Surrogate-model predictions

{"formula": "CuAu(101)/BaI2(001) interface", "xc": "ML-r²SCAN+rVV10", "remark": "this method failed a lab check: work of separation", "separation work [J/m²]": 0.7}
{"formula": "Fe2B(001)/BeSe(100) interface", "xc": "ML-r²SCAN+rVV10", "remark": "this method failed a lab check: work of separation", "separation work [J/m²]": 1.9}
{"formula": "Ibam Ti6Ge5(010) on P6222 TaGe2(10-11)", "xc": "ML-r²SCAN+rVV10", "separation work [J/m²]": 3.2}
{"formula": "Fddd TiSi2(111) on C2/m Al2O3(100)", "xc": "ML-r²SCAN+rVV10", "remark": "this method failed a lab check: work of separation", "separation work [J/m²]": 0.3}
{"formula": "Pbcn V2C(010) on Pnma Ni3B(001)", "xc": "ML-r²SCAN+rVV10", "separation work [J/m²]": 5.5}
{"formula": "TiAl3(001)/ScF3(100) interface", "xc": "ML-r²SCAN+rVV10", "remark": "this method failed a lab check: work of separation", "separation work [J/m²]": 0.7}
{"formula": "P-31c Ti6O(10-10) on R-3m MgCN2(01-12)", "xc": "ML-r²SCAN+rVV10", "remark": "this method failed a lab check: work of separation", "separation work [J/m²]": 1.3}
{"formula": "Pnma PdGe(011) on P63/mmc Tc(10-10)", "xc": "ML-r²SCAN+rVV10", "separation work [J/m²]": 3.2}
{"formula": "CaTi2O4(001)/VB2(10-11) interface", "xc": "ML-r²SCAN+rVV10", "separation work [J/m²]": 1.9}
{"formula": "Im-3m Cs(100) on Pca21 PtGeSe(010)", "xc": "ML-r²SCAN+rVV10", "remark": "this method failed a lab check: work of separation", "separation work [J/m²]": 1.3}
{"formula": "Tm(10-10)/CuMnAs(001) interface", "xc": "ML-r²SCAN+rVV10", "separation work [J/m²]": 3.3}
{"formula": "YPO4(100) with an Au(001) overlayer", "xc": "ML-r²SCAN+rVV10", "remark": "this method failed a lab check: a work of adhesion's change between two substrates", "ideal work of separation (W_sep) [J/m²]": 0.7}